Machine-learning estimates, not calculations

crystal & space group & system & theory & remark & result \\
\hline
beta-Si3N4 & - & complex of an As_Si substitution and zirconium replacing a silicon atom & ML-HSE06 & - & binding energy for As_Si(-1) + Zr_Si(0) → As_Si–Zr_Si(-1) 0.62 eV \\
4H-SiC & P63mc & one Pd atom in place of a host C atom directly beside As on the Si sublattice & ML-predicted HSE06 & - & binding energy (positive if they attract) (As_Si(+1) + Pd_C(-1) → As_Si–Pd_C(0)) 1.19 eV \\
TiO2 & P42/mnm & -1 state of Re_Ti–V_Ti pair, rutile & ML-r2SCAN & - & activation energy for migration 2.44 eV \\
wurtzite GaN & P63mc & 1NN complex of one Si atom in place of a host N atom with the Cr_i defect & ML-HSE06 & - & binding energy of the +2 complex 1.77 eV \\
tetragonal ZrO2 & - & interstitially diffusing C [-2] & ML-estimated r2SCAN & - & rate-limiting migration barrier 1.48 eV \\
Ga2O3 & C2/m & Pt interstitial carrying total charge +1, β-phase & ML-predicted r2SCAN & - & migration barrier 0.62 eV \\
α-quartz GeO2 & - & first-neighbour pair formed by the Zn-on-Ge substitution and a single W atom replacing Ge & estimated HSE06 & shallow levels aren't counted & thermodynamic charge transition level (0/-1) from the valence band 4.28 eV \\
C & Fd-3m & Re_int, q = +2, diamond-cubic & surrogate r2SCAN & - & long-range migration barrier 2.97 eV \\
HfO2 & P21/c & migration of interstitial Sc, monoclinic, charge +3 & ML-r2SCAN & - & hopping barrier for long-range diffusion 2.39 eV \\
alpha-quartz SiO2 & P3221 & single Al atom replacing Si immediately neighbouring Y occupying one Si site & ML-HSE06 & - & complex binding energy, Al_Si(0) + Y_Si(0) → Al_Si–Y_Si(0) 1.17 eV \\
α-SnO & - & complex of a Mg atom occupying a Sn site and interstitial H & ML-predicted HSE06 & - & pair binding energy for a Fermi level at the valence band's top 0.31 eV \\
Hf0.5Zr0.5O2 in hafnia's polar orthorhombic form, with Hf and Zr in alternate (001) planes & - & P on Hf's site next to Sr on Hf's site & ML-HSE06 & - & binding energy of the +1 complex 1.26 eV \\